These calculated values have been blurred a little, so none is exact.

System: a H–H defect pair (H(i)–H(i)) in cuprite (Cu2O); functional: approximate HSE06; binding energy Eb (energy cost of separating the pair) for neutral defects: 1.6 eV.
For a Si–H defect pair (Si(Hf)–H(i)) in zircon-type HfSiO4, approximate HSE06 gives the binding energy Eb (energy cost of separating the pair) for neutral defects as 3.02 eV.
What does approximate HSE06 give for the binding energy Eb (energy cost of separating the pair) for neutral defects of a Ta–vacancy defect pair (TaHf–VO) in ordered Hf0.5Zr0.5O2 (Pc, No. 7, an ordered alloy)? 0.82 eV.
When a Ga–Sb defect pair (GaGe–SbGe) in argutite (GeO2) is treated with approximate HSE06, the binding energy Eb (energy cost of separating the pair) for neutral defects is 3.9 eV.
For a Si–N defect pair (Si(Al)–N(i)) in AlN, the binding energy Eb (energy cost of separating the pair) for neutral defects expected from approximate HSE06 is about 4.1 eV.
Checked the approximate HSE06 binding energy Eb (energy cost of separating the pair) for neutral defects for a P–vacancy defect pair (PSi–VO) in alpha-quartz SiO2 (P3_221, No. 154) and got 1.7 eV.
With the approximate HSE06 functional, the binding energy Eb (energy cost of separating the pair) for neutral defects for Cl on O's site next to Cu on Zn's site in wurtzite ZnO (P63mc) works out to about 0.8 eV.
The approximate HSE06 value of the binding energy Eb (energy cost of separating the pair) for neutral defects for an O–F defect pair (O(F)–F(i)) in α-CaF2 is 1.75 eV.
The approximate HSE06 result for the binding energy Eb (energy cost of separating the pair) for neutral defects of B on Si's site next to Ga on Si's site in 4H-SiC (P63mc) is 0.8 eV.
The short answer is that the approximate HSE06 binding energy Eb (energy cost of separating the pair) for neutral defects for a Sr–Ta defect pair (SrZr–TaZr) in monoclinic ZrO2 (P2_1/c, No. 14) (remark: the host may rearrange around Sr_Zr(0)) is 3.4 eV.
The approximate HSE06 number for the binding energy Eb (energy cost of separating the pair) for neutral defects of a Sn–F defect pair (Sn(Ga)–F(i)) in GaN (remark: F_i can rearrange into a lower defect) is about 3.3 eV.
